Properties predicted by machine learning (not first-principles results):

Formula & Symmetry & Case & Method & Remark & Result \\
\hline
melt-quenched amorphous Zr₀.₅₆Ba₀.₂₂Al₀.₂₂OxNy (N/(N+O) = 0.4) & - & - & ML-r²SCAN+rVV10 & a learned potential made the glass & Young's modulus E 99 GPa \\
CsNa₃Te₁₀ & P2₁/c & - & ML-HSE06 & - & predicted electronic band gap 1.02 eV \\
amorphous Bi87Si13 oxynitride with 17% N & - & - & ML-r2SCAN & a learned potential made the glass & zero-frequency dielectric constant 24.9 \\
largely disordered ScSr gate on HfO₂, with 4.5 interfacial O atoms per nm² & - & - & ML-r2SCAN & a learned potential made the glass; this method failed a lab check & EWF 3.30 eV \\
SrCa2Ti3N6 & Cc & - & ML-HSE06 & - & predicted electronic band gap 2.78 eV \\
melt-quenched amorphous Te₆₂Hf₂₃As₁₅ & - & - & ML-r²SCAN+rVV10 & a learned potential made the glass & Young's modulus E 27.8 GPa \\
KNa₃Ba₂O₄ & P2₁/m & - & ML-r2SCAN & - & bulk modulus K 53 GPa \\
melt-quenched amorphous Ti₀.₄₆Si₀.₄₃La₀.₁₁OxNy (N/(N+O) = 0.39) & - & - & ML-r2SCAN & a learned potential made the glass & formation energy per atom -2.29 eV atom⁻¹ \\
full-Heusler Co₂MnSn (111)/monoclinic NiWO₄ (120) stack & - & - & ML-r²SCAN+rVV10 & this method failed a lab check & work of separation W_sep 1.96 J/m² \\
γ-Mg₂GeO₄ (110)/rhombohedral Bi (0001) stack & - & - & ML-r²SCAN+rVV10 & this method failed a lab check & work of separation W_sep 0.74 J/m² \\
R-3m AgScO2(11-20) on Fm-3m PbSe(111), fit 2 & - & - & ML-r²SCAN+rVV10 & this method failed a lab check & work of separation W_sep 0.74 J/m² \\
Mg₃SnTe₄ & I4̄2m & - & ML-r²SCAN+rVV10 & - & formation energy -0.73 eV atom⁻¹ \\
(0001)-oriented Ba₂InAlO₅ surface & P6₃/mmc & from the bulk band edges & ML-r2SCAN & - & ionization potential (IP) 4.61 eV \\
melt-quenched amorphous Y₂O₃-doped TiO₂ (8.1 mol% Y₂O₃) & - & - & ML-r²SCAN with HSE06's shift & a learned potential made the glass; this method failed a lab check & predicted Tauc bandgap Eg 4.09 eV \\
KMoO(P2O7) & P21/c & - & ML-r²SCAN+U & - & bulk modulus K 34.0 GPa \\
LiCaPaBe₂P₃N & I4/mcm & - & ML-HSE06 with spin-orbit coupling where it matters, averaged at 300 K, over all directions & - & direction-averaged hole mass from HSE06 0.46 m_0 \\
HfZnAsO₄·H₂O & Pna2₁ & - & ML-HSE06 & - & predicted electronic band gap 5.05 eV \\
La₂GaPt₄Si₃ & P4̄m2 & - & ML-r2SCAN & - & Drude plasma frequency 4.40 eV \\
Ba₃La₄O₉ & R3̄m & oxygen vacancy & ML-HSE06 & further charges may be stable & donor level (+1/0) above Ev 4.06 eV \\
Li2CaO(PbO3) & P21/c & (021) surface, from the bulk band edges & ML-r2SCAN & - & ionization potential (IP) 5.73 eV \\
CaSn₀.₅Ge₀.₅O₃/Sr₀.₅Pb₀.₅SnO₃ heterojunction, strained to NdGaO₃ (001) & - & - & an ML model of a dielectric-dependent hybrid with spin–orbit coupling & this method failed a lab check & conduction-band edge of the second layer above that of the first layer -0.13 eV \\
bct In (101)/trigonal BaZnO₂ (0001) Schottky contact & - & - & ML-r²SCAN+rVV10 with HSE06 band edges & this method failed a lab check & Ec − EF at the interface 1.08 eV \\
(110)-oriented Co2Si-type Ni₂Ge surface & - & - & ML-RPBE & - & hydrogen adsorption energy calculated with the RPBE functional -0.37 eV \\
Ni₂MgPt₂ & C2/m & - & ML-r2SCAN & - & Drude plasma frequency 4.55 eV \\
(011̄5)-oriented Y₂Mo₂N₃ surface & R3̄m & - & ML-r2SCAN & - & γ_surf 1.43 J/m² \\
melt-quenched amorphous Ge₀.₇₇Y₀.₂₃OxNy (N/(N+O) = 0.22) & - & - & an ML model of a learned potential & - & mass density ρm 4.24 g/cc \\
Sc2Pa3Al5Pb6O24 & R3 & - & ML-r2SCAN & - & shear modulus G 68 GPa \\
Li₂CdCaBr₆ & R3 & - & ML-r²SCAN+rVV10 & - & effective mass (holes) 3.14 m_0 \\
indium in titanium at 600 K & - & - & ML-r2SCAN & - & grain boundary segregation free energy -0.23 eV \\
Ti3ZrO8 & P1 & O migration by the vacancy mechanism, charge: -2, path: the easiest & ML-HSE06 on a learned potential's paths & - & migration barrier Em 0.73 eV \\
Al₀.₇Zr₀.₃O₁.₆₅/1L MoTe₂ stack & - & - & ML-r²SCAN with hybrid band edges & a learned potential made the glass; this method failed a lab check & electron barrier height 1.60 eV \\
BaSnO₃/LaScO₃ heterojunction, strained to BiSc₀.₇₅In₀.₂₅O₃ (001) & - & - & an ML model of a dielectric-dependent hybrid with spin–orbit coupling & this method failed a lab check & conduction-band edge of the second layer above that of the first layer 3.32 eV \\